ML estimates for materials that may not exist (not simulated directly):

When amorphous Hf82B18 oxynitride with 41% N is calculated with ML-r2SCAN+rVV10 (remark: a learned potential made the glass), the elastic modulus is 153 GPa.